compound; symmetry; method; result
ordered Na2Ge0.125Si0.875SeS2; Cm; ML-HSE06 hybrid DFT; estimated band gap in the presence of spin-orbit coupling 3.34 eV
Be6CrNb4Zn2; R-3m; ML-r2SCAN meta-GGA; N(EF) 0.422 per eV per atom
YFe2Si2C; P4/mmm; ML-r2SCAN meta-GGA; volume scaling exponent of the magnetic moment 2.13
Mg3CoAl3Rh2; P-62m; ML-r2SCAN meta-GGA; Debye temp. 411 K
CCaGa2HgSr; P4mm; ML-r2SCAN meta-GGA; cohesive energy Ec 3.23 eV atom⁻¹
DyNaSe2; R-3m; ML-r2SCAN+rVV10; F_vib(200 K) -4.4 meV per atom
Cu7Zn4Sn; P-1; ML-r2SCAN meta-GGA; plasma frequency along the direction where it is lowest 6.52 eV
Cu3Ir2La5MnSi2; Pmmm; ML-r2SCAN meta-GGA; lowest-energy plasmon 12.9 eV
Pm-3m PrB6(111) on Fm-3m PoO2(111); -; ML-r2SCAN+rVV10; smallest cross-interface atomic separation 1.46 Å
CuLa6Sb2; P-62m; ML-r2SCAN+rVV10; worst-axis resistivity scaling figure of merit ρ0 × λ 50 ×10⁻¹⁶ Ω m²
La3Cu7Al2; R-3m; ML-r2SCAN meta-GGA; unscreened plasma energy (minimum over polarisation directions) 3.21 eV
Cs2H6IrNa; C2; ML-r2SCAN shifted to the HSE06 gap; real part of the complex refractive index at 589 nm 1.82
CuInRh2Sc4; R-3m; ML-r2SCAN meta-GGA; localized surface plasmon resonance quality factor −ε1/ε2 at 633 nm 0.06
Co9Si4Y; I4/mcm; ML-r2SCAN meta-GGA; Debye temp. 469 K
AsCr10IrMo2Pt6; Fm-3m; ML-r2SCAN meta-GGA; net magnetization 0.045 T
NiS4TaV; Imma; ML-r2SCAN meta-GGA; imaginary part of the dielectric constant due to interband transitions at 0.5 eV 23.3